Estimated by a model fitted to DFT

formula & method & remark & result \\
\hline
Cu(100) covered by LaMg(110) & estimated r²SCAN+rVV10 & - & ideal work of separation (W$_{sep}$) 2.5 J/m² \\
Cu(111) covered by CoGa$_3$(100) & estimated r²SCAN+rVV10 & - & ideal work of separation (W$_{sep}$) 2.55 J/m² \\
Sc$_2$Se$_3$(001) covered by Co$_2$FeAl(110) & estimated r²SCAN+rVV10 & this method failed a lab check: work of separation & ideal work of separation (W$_{sep}$) 1.44 J/m² \\
LiPd(0001) covered by HoRh(100) & estimated r²SCAN+rVV10 & - & ideal work of separation (W$_{sep}$) 3.27 J/m² \\
Fm-3m Fe3Al(110) on R-3m KHoS2(10-14) & estimated r²SCAN+rVV10 & this method failed a lab check: work of separation & ideal work of separation (W$_{sep}$) 1.42 J/m² \\
Tl₂PtCl₆(111) (Fm3̄m) grown on SiO₂(001) (I4̄2d) & estimated r²SCAN+rVV10 & - & ideal work of separation (W$_{sep}$) 0.64 J/m² \\
Nb$_2$GaC(0001) covered by Ca(100) & estimated r²SCAN+rVV10 & - & ideal work of separation (W$_{sep}$) 2.13 J/m² \\
P63/mmc Hf(0001) on P21/c MoO2(010) & estimated r²SCAN+rVV10 & - & ideal work of separation (W$_{sep}$) 4.3 J/m² \\
Al(111) on B-ended TiB2(0001) (aluminium diboride structure) & estimated r²SCAN+rVV10 & this method has passed no lab check, and failed one on pairs that react & separation work 3.44 J/m² \\
SrGa$_4$(101) covered by NbAs(101) & estimated r²SCAN+rVV10 & - & ideal work of separation (W$_{sep}$) 2.11 J/m² \\
CaUO$_4$(01-12) covered by ZrS$_2$(0001) & estimated r²SCAN+rVV10 & - & ideal work of separation (W$_{sep}$) 0.35 J/m² \\
In(001) covered by Ir$_2$P(100) & estimated r²SCAN+rVV10 & - & ideal work of separation (W$_{sep}$) 3.49 J/m² \\
Mo$_2$C(101) covered by MnSb(10-11) & estimated r²SCAN+rVV10 & - & ideal work of separation (W$_{sep}$) 3.26 J/m² \\
P63mc Ru7B3(10-10) on P63/mmc K3Sb(10-11) & estimated r²SCAN+rVV10 & this method failed a lab check: work of separation & ideal work of separation (W$_{sep}$) 1.41 J/m² \\
LiRhO$_2$(0001) covered by Ir(111) & estimated r²SCAN+rVV10 & this method failed a lab check: work of separation & ideal work of separation (W$_{sep}$) 1 J/m² \\
I4/mmm VNi3(112) on P42/mnm IrO2(100) & estimated r²SCAN+rVV10 & - & ideal work of separation (W$_{sep}$) 4.05 J/m² \\
BaCu$_2$S$_2$(001) covered by CuSe$_2$(010) & estimated r²SCAN+rVV10 & this method failed a lab check: work of separation & ideal work of separation (W$_{sep}$) 0.78 J/m² \\
Na$_2$Se(110) covered by Ir(110) & estimated r²SCAN+rVV10 & this method failed a lab check: work of separation & ideal work of separation (W$_{sep}$) 1.6 J/m² \\
Nb$_3$Si(100) covered by PdCoO$_2$(0001) & estimated r²SCAN+rVV10 & - & ideal work of separation (W$_{sep}$) 5 J/m² \\
P-6m2 TaN(11-20) on Pnma Ru2Si(100) & estimated r²SCAN+rVV10 & - & ideal work of separation (W$_{sep}$) 4.52 J/m² \\
TlI(010) covered by AgInSe$_2$(110) & estimated r²SCAN+rVV10 & - & ideal work of separation (W$_{sep}$) 0.29 J/m² \\
Bi$_2$Al$_4$O$_9$(100) covered by ThRh$_3$(110) & estimated r²SCAN+rVV10 & this method failed a lab check: work of separation & ideal work of separation (W$_{sep}$) 2.66 J/m² \\
Na$_3$P(0001) covered by Ge$_2$Sb$_2$Te$_5$(0001) & estimated r²SCAN+rVV10 & - & ideal work of separation (W$_{sep}$) 0.48 J/m² \\
InTe(111) covered by Pt(100) & estimated r²SCAN+rVV10 & - & ideal work of separation (W$_{sep}$) 2.89 J/m² \\
Pt(110) covered by Ti$_3$Al(0001) & estimated r²SCAN+rVV10 & - & ideal work of separation (W$_{sep}$) 5.81 J/m² \\
I4/m Nb5Te4(110) on P4/mmm MnIr(110) & estimated r²SCAN+rVV10 & - & ideal work of separation (W$_{sep}$) 2.12 J/m² \\
GaPO$_4$(0001) covered by Au(110) & estimated r²SCAN+rVV10 & this method failed a lab check: work of separation & ideal work of separation (W$_{sep}$) 1.24 J/m² \\
Bi$_2$S$_3$(100) covered by AlGaAs$_2$(112) [zincblende (110)] & estimated r²SCAN+rVV10 & - & ideal work of separation (W$_{sep}$) 0.49 J/m² \\
PtGe(001) covered by HoMg(100) & estimated r²SCAN+rVV10 & - & ideal work of separation (W$_{sep}$) 3.38 J/m² \\
V(100) covered by TaAs(103) & estimated r²SCAN+rVV10 & - & ideal work of separation (W$_{sep}$) 3.62 J/m² \\
CaO$_2$(001) covered by SrS$_2$(001) & estimated r²SCAN+rVV10 & - & ideal work of separation (W$_{sep}$) 0.32 J/m² \\
TiN(110) covered by Zr(0001) & estimated r²SCAN+rVV10 & this method has passed no lab check, and failed one on pairs that react & separation work 4.22 J/m² \\